a Fm-3m Rh2P (110)/F-43m ZnS (111)A stack was studied in ML-r2SCAN+rVV10 with HSE06 band edges (remark: this method failed a lab check), where its electron barrier equals 1.72 eV.

Within ML-r²SCAN, the (101) facet of AgInS2 (I4/mcm, tetragonal) is found to have a surface energy of 0.31 J/m2.

Within ML-r2SCAN with HSE06 band edges, an As-on-vanadium substitution in Bi4V2O11 (P-1, triclinic) (remark: further charges may be stable) is found to have a transition level above valence band (+1/0) of 0.63 eV.

Within ML-r2SCAN with hybrid band edges, the Nb0.7Fe0.3O2.2/4H-SiC insulator-semiconductor interface (remark: a learned potential made the glass; this method failed a lab check) is found to have an electron barrier of -0.11 eV.

A Se-on-P substitution in RuAsP (Pmn21, orthorhombic) (in the growth limit that most favours this defect) was studied in ML-r2SCAN with HSE06 band edges (remark: further charges may be stable), where its formation energy with Fermi level in mid gap equals 0.23 eV.

Within ML-r²SCAN, SrAl2Ti2O8 (P4/nmm) is found to have a static permittivity of 10.5.

The (100) surface of YZr2Ta3TiSnC6 (P1) was studied in ML-r²SCAN, where its work function equals 3.83 eV.

Ta2CuMo6Pt12 (P-31m, trigonal) was studied in ML-r²SCAN, where its shear modulus equals 119 GPa.